Machine-learning estimates, not calculations

According to ML-predicted hybrid DFT (HSE06), N on O's site next to interstitial Ni in Cu2O (space group Pn-3m) has a binding energy (positive if they attract) (N_O(0) + Ni_i(+1) → N_O–Ni_i(+1)) of 1.17 eV. At the surrogate hybrid DFT (HSE06) level, a W–Ga defect pair (W(In)–Ga(Zn)) in indium gallium zinc oxide (InGaZnO4) (space group P2/m, #10) (an ordered alloy) shows a binding energy (positive if they attract) (between neutral defects) of -0.35 eV. At the estimated hybrid DFT (HSE06) level, a Cu–Zr defect pair (Cu(i)–Zr(Al)) in alpha-aluminum(III) oxide (space group R-3c, #167) shows a binding energy (positive if they attract) (Fermi level at the conduction band's bottom) of 1.29 eV. At the ML-estimated hybrid DFT (HSE06) level, Sc on Zr's site next to interstitial H in HfZrO4 (space group Pc) (an ordered alloy) shows a binding energy (positive if they attract) (Sc_Zr(-1) + H_i(+1) → Sc_Zr–H_i(0)) of 0.38 eV. At the ML-hybrid DFT (HSE06) level, a N–Ga defect pair (N(O)–Ga(N)) in sinoite (disilicon dinitride oxide) shows a binding energy (positive if they attract) (Fermi level at the valence band's top) of 1.85 eV. According to ML-estimated hybrid DFT (HSE06), a C–Al defect pair (C(P)–Al(In)) in cubic indium monophosphide (space group F-43m, #216) has a binding energy (positive if they attract) (Al_In(0) + C_P(-1) → Al_In–C_P(-1)) of -0.08 eV. According to estimated hybrid DFT (HSE06), a vacancy–P defect pair (Va(Si)–P(N)) in beta-trisilicon tetranitride has a binding energy (positive if they attract) (P_N(0) + v_Si(0) → P_N–v_Si(0)) of 5.94 eV. At the surrogate hybrid DFT (HSE06) level, a Lu–La defect pair (Lu(Hf)–La(Hf)) in hafnium(IV) oxide (HfO2) (space group Pca21, #29) shows a binding energy (positive if they attract) (Fermi level at mid-gap) of -0.13 eV. At the ML-hybrid DFT (HSE06) level, a Cu–Cl defect pair (Cu(i)–Cl(i)) in rock-salt magnesium monoxide shows a binding energy (positive if they attract) (Cl_i(-1) + Cu_i(-1) → Cl_i–Cu_i(-2)) of 0.38 eV. According to estimated hybrid DFT (HSE06), a W–Fe defect pair (W(Ti)–Fe(Ti)) in antiferrodistortive strontium titanium trioxide has a binding energy (positive if they attract) (Fe_Ti(0) + W_Ti(+2) → Fe_Ti–W_Ti(+2)) of 0.04 eV. According to ML-predicted hybrid DFT (HSE06), a Ta–Ca defect pair (Ta(Ga)–Ca(Ga)) in hexagonal gallium mononitride has a binding energy (positive if they attract) (between neutral defects) of 3.2 eV. At the ML-hybrid DFT (HSE06) level, a Ni–Si defect pair (Ni(i)–Si(C)) in 4H-carborundum shows a binding energy (positive if they attract) (Si_C(0) + Ni_i(0) → Si_C–Ni_i(0)) of 0.56 eV. At the ML-predicted hybrid DFT (HSE06) level, vanadium in an interstitial position adjacent to an Y dopant on an Al site in w-aluminium nitride shows a binding energy (positive if they attract) (Y_Al(0) + vanadium_i(+3) → Y_Al–vanadium_i(+3)) of 0.31 eV. At the surrogate hybrid DFT (HSE06) level, a Sn–Se defect pair (Sn(Ga)–Se(P)) in zinc-blende gallium monophosphide shows a binding energy (positive if they attract) (between neutral defects) of 0.06 eV. According to ML-hybrid DFT (HSE06), a vacancy of Y next to interstitial K in cubic Y2O3 (space group Ia-3) has a binding energy (positive if they attract) (v_Y(0) + K_i(+1) → v_Y–K_i(+1)) of 1.43 eV. According to ML-predicted hybrid DFT (HSE06), interstitial Cr next to interstitial Si in diamond cubic Si (space group Fd-3m) has a binding energy (positive if they attract) (between neutral defects) of 2.28 eV. At the ML-estimated hybrid DFT (HSE06) level, an In–B defect pair (In(Si)–B(Si)) in zinc-blende Si0.5Ge0.5 (an ordered alloy) shows a binding energy (positive if they attract) (B_Si(-1) + In_Si(-1) → B_Si–In_Si(-2)) of -0.18 eV. At the ML-predicted hybrid DFT (HSE06) level, a Fe–Na defect pair (Fe(i)–Na(Si)) in α-quartz silicon(IV) oxide (space group P3221, #154) shows a binding energy (positive if they attract) (Fermi level at the valence band's top) of 0.68 eV. According to ML-hybrid DFT (HSE06), an O–Ni defect pair (O(i)–Ni(La)) in A-type lanthanum sesquioxide has a binding energy (positive if they attract) (Ni_La(+1) + O_i(+2) → Ni_La–O_i(+3)) of 0.28 eV. According to estimated hybrid DFT (HSE06), a Zn–Sb defect pair (Zn(Ge)–Sb(Ge)) in argutite (germanium(IV) oxide) has a binding energy (positive if they attract) (Fermi level at mid-gap) of 0.95 eV. According to surrogate hybrid DFT (HSE06), Ge on In's site next to interstitial Cu in bixbyite In2O3 (space group Ia-3) has a binding energy (positive if they attract) (between neutral defects) of -0.02 eV. At the surrogate hybrid DFT (HSE06) level, an O–C defect pair (O(i)–C(Sn)) in rutile tin(IV) oxide (space group P42/mnm, #136) shows a binding energy (positive if they attract) (C_Sn(0) + O_i(-2) → C_Sn–O_i(-2)) of 1.03 eV. At the surrogate hybrid DFT (HSE06) level, a Cl–Sn defect pair (Cl(i)–Sn(Zn)) in zinc-blende ZnSe shows a binding energy (positive if they attract) (between neutral defects) of 1.39 eV. According to ML-hybrid DFT (HSE06), a H–Fe defect pair (H(i)–Fe(i)) in alpha-germanium has a binding energy (positive if they attract) (Fermi level at the conduction band's bottom) of 0.93 eV. According to ML-predicted hybrid DFT (HSE06), a vacancy–Re defect pair (Va(O)–Re(Zr)) in baddeleyite (zirconium(IV) oxide) has a binding energy (positive if they attract) (Re_Zr(-2) + v_O(0) → Re_Zr–v_O(-2)) of 1.24 eV. According to estimated hybrid DFT (HSE06), a Mn–Mn defect pair (Mn(i)–Mn(Ga)) in beta-gallium sesquioxide (space group C2/m, #12) has a binding energy (positive if they attract) (Mn_Ga(-1) + Mn_i(+1) → Mn_Ga–Mn_i(0)) of 0.97 eV. At the ML-predicted hybrid DFT (HSE06) level, Be on W's site next to Sr on W's site in 2H-WS2 (space group P63/mmc) shows a binding energy (positive if they attract) (Be_W(-1) + Sr_W(-1) → Be_W–Sr_W(-2)) of 1.43 eV. According to ML-estimated hybrid DFT (HSE06), a Na–Be defect pair (Na(In)–Be(In)) in CuAu-type In0.5Ga0.5As (an ordered alloy) has a binding energy (positive if they attract) (Be_In(-1) + Na_In(0) → Be_In–Na_In(-1)) of 0.22 eV. At the ML-estimated hybrid DFT (HSE06) level, a vacancy–Lu defect pair (Va(Ti)–Lu(Ti)) in rutile (titanium(IV) oxide) shows a binding energy (positive if they attract) (Lu_Ti(-1) + v_Ti(0) → Lu_Ti–v_Ti(-1)) of 0.2 eV. According to ML-hybrid DFT (HSE06), Mg on La's site next to Sc on La's site in rhombohedral LaAlO3 (space group R-3c) has a binding energy (positive if they attract) (between neutral defects) of 0.16 eV. According to surrogate hybrid DFT (HSE06), a H–Co defect pair (H(i)–Co(i)) in cubic diamond (carbon) has a binding energy (positive if they attract) (between neutral defects) of 2.79 eV. According to ML-predicted hybrid DFT (HSE06), a Li–Cl defect pair (Li(i)–Cl(i)) in α-tin(II) oxide has a binding energy (positive if they attract) (Cl_i(+1) + Li_i(+1) → Cl_i–Li_i(+2)) of 0.13 eV.